# Learned estimates of DFT results (not calculations)

With ML-HSE06+SOC, we obtain for Al0.75Ga0.25Sb/Al0.375Ga0.625As0.375Sb0.625 on InP(001) (remark: this method failed a lab check) a valence-band offset (Al0.75Ga0.25Sb minus Al0.375Ga0.625As0.375Sb0.625) of 0.18 eV.
With ML-RPBE, we obtain for the (0 1 3) face of Sc3HfZr2 in Pmmn an E_ads(O) from RPBE of -3.48 eV.